compound	functional	remark	hole barrier from the first layer into the second [eV]
InP–Al0.25Ga0.75As0.625P0.375 heterointerface, strained to Al0.8125Ga0.1875As (110)	ML-HSE06 with spin–orbit coupling	this method failed a lab check	0.03
Zn0.25Mg0.75Se–Al0.6875Ga0.3125P0.1875Sb0.8125 heterointerface, strained to InP (001)	ML-HSE06 with spin–orbit coupling	this method failed a lab check	-2.04
Al0.0625Ga0.9375As/GaP on GaAs(110)	ML-HSE06 with spin–orbit coupling	this method failed a lab check	0.30
AlN–In0.25Al0.75N heterointerface, strained to ZnO (0001)	ML-HSE06 with spin–orbit coupling	this method failed a lab check	-0.21
GaAs/Si0.125Ge0.875 on GaAs(001)	ML-HSE06 with spin–orbit coupling	this method failed a lab check	-0.47
CdSe0.0625Te0.9375/Hg0.4375Cd0.5625Te on CdTe(001)	ML-HSE06 with spin–orbit coupling	this method failed a lab check	-0.23
InP/In0.3125Al0.375Ga0.3125As0.8125P0.1875 on InP(001)	ML-HSE06 with spin–orbit coupling	this method failed a lab check	-0.29
In0.125Ga0.875N–AlN heterointerface, strained to GaN (10−10)	ML-HSE06 with spin–orbit coupling	this method failed a lab check	0.76
Hg0.5Zn0.5S–Al0.125Ga0.875Sb heterointerface, strained to GaAs (110)	ML-HSE06 with spin–orbit coupling	this method failed a lab check	-1.96
Ge–In0.3125Ga0.6875As heterointerface, strained to Si0.25Ge0.75 (001)	ML-HSE06 with spin–orbit coupling	this method failed a lab check	0.41
GaSb/Hg0.125Cd0.875Te on CdTe(001)	ML-HSE06 with spin–orbit coupling	this method failed a lab check	0.74
GaAs–Al0.375Ga0.625As heterointerface, strained to In0.125Al0.8125Ga0.0625As0.0625P0.9375 (001)	ML-HSE06 with spin–orbit coupling	this method failed a lab check	0.22
Hg0.1875Zn0.8125S0.125Te0.875–MgS heterointerface, strained to GaAs (001)	ML-HSE06 with spin–orbit coupling	this method failed a lab check	2.54
In0.0625Ga0.9375As0.625P0.375/In0.125Al0.875As0.75P0.25 on In0.625Ga0.375P(001)	ML-HSE06 with spin–orbit coupling	this method failed a lab check	0.48
Hg0.125Zn0.5Mg0.375S0.375Se0.625–GaAs heterointerface, strained to Ge (110)	ML-HSE06 with spin–orbit coupling	this method failed a lab check	-1.27
In0.1875Ga0.8125Sb–In0.375Al0.1875Ga0.4375Sb heterointerface, strained to AlSb (001)	ML-HSE06 with spin–orbit coupling	this method failed a lab check	0.02
Al0.9375Ga0.0625As0.1875Sb0.8125–In0.375Al0.625Sb heterointerface, strained to AlSb (001)	ML-HSE06 with spin–orbit coupling	this method failed a lab check	-0.26
InAs0.5625P0.4375–In0.4375Al0.5625As heterointerface, strained to GaAs (001)	ML-HSE06 with spin–orbit coupling	this method failed a lab check	0.24
In0.25Ga0.75As–Al0.5625Ga0.4375As0.5625P0.4375 heterointerface, strained to GaAs (110)	ML-HSE06 with spin–orbit coupling	this method failed a lab check	0.60
Al0.25Ga0.75As0.0625Sb0.9375–InAs0.9375Sb0.0625 heterointerface, strained to InP (001)	ML-HSE06 with spin–orbit coupling	this method failed a lab check	0.46
In0.125Ga0.875Sb/In0.5Al0.5As0.625Sb0.375 on InP(001)	ML-HSE06 with spin–orbit coupling	this method failed a lab check	0.69
Hg0.5Cd0.5Te–Hg0.1875Cd0.8125Te heterointerface, strained to AlP (001)	ML-HSE06 with spin–orbit coupling	this method failed a lab check	0.16
Al0.8125Ga0.1875As0.625Sb0.375–InP heterointerface, strained to AlAs0.875Sb0.125 (001)	ML-HSE06 with spin–orbit coupling	this method failed a lab check	0.49
In0.125Al0.0625Ga0.8125As–In0.25Al0.75As0.25P0.75 heterointerface, strained to GaAs (001)	ML-HSE06 with spin–orbit coupling	this method failed a lab check	0.74